compound  symmetry  case  functional  result
Sr2LaCu3AsP5(103) surface  #139  -  an ML model of the study of adsorption in HSE06+D4 (starting from r2SCAN's structures)  ΔE_ads of Cl (HSE06-D4) -1.9 eV
Pd13S3  P3  (10-12) surface  an ML model of the study of adsorption in HSE06+D4 (starting from r2SCAN's structures)  ΔE_ads of O (HSE06-D4) 1.2 eV
SbPAu2SeS  I4/m  (310) surface  ML-RPBE  DFT (RPBE) adsorption energy for O* 0.7 eV
ZrAu2AsP(101) surface  #59  -  ML-RPBE  adsorption energy of OH calculated with the RPBE functional -0.5 eV
Mn4ZnGa2HgPt(001) surface  #6  -  ML-RPBE  adsorption energy of CO calculated with the RPBE functional -0.6 eV
SrPtO2(001) surface  #59  -  ML-RPBE  DFT (RPBE) adsorption energy for H* 0.2 eV
Pr2Zn6Ge3(10-11) surface  #189  -  an ML model of the study of adsorption in HSE06+D4 (starting from r2SCAN's structures)  E_ads of CO (HSE06+D4) -1.0 eV
Pt5ZnGa2(221) surface  #65  -  ML-RPBE  adsorption energy of COOH calculated with the RPBE functional -0.6 eV
Ca2Ge6Ir8I(10-12) surface  #156  -  an ML model of the study of adsorption in HSE06 (starting from r2SCAN+rVV10's structures)  E_ad of H using HSE06 -0.9 eV
Fe23B6(311) surface  #225  -  an ML model of the study of adsorption in HSE06 (starting from r2SCAN's structures)  adsorption energy E_ads of CO calculated with the HSE06 hybrid functional -2.1 eV
Na2NiF4(100) surface  #14  -  an ML model of the study of adsorption in HSE06 (starting from r2SCAN's structures)  adsorption energy E_ads of H2O calculated with the HSE06 hybrid functional -0.7 eV
TiRh5Al4  P4/mmm  (100) surface  ML-r2SCAN meta-GGA  ΔE_ads(OH) at the r²SCAN level -1.9 eV
Pd3Te8(10-10) surface  #148  -  an ML model of the study of adsorption in HSE06+D4 (starting from r2SCAN+rVV10's structures)  ΔE_ads of O (HSE06-D4) 2.0 eV
MgNiSi2(100) surface  #11  -  ML-r2SCAN meta-GGA  ΔE_ads(CO) at the r²SCAN level -1.1 eV
Ge4Sb2Te3Pd14(0001) surface  #166  -  ML-RPBE  DFT (RPBE) adsorption energy for H* 0.3 eV
BaYGe2(211) surface  #123  -  ML-RPBE  DFT (RPBE) adsorption energy for O* -1.8 eV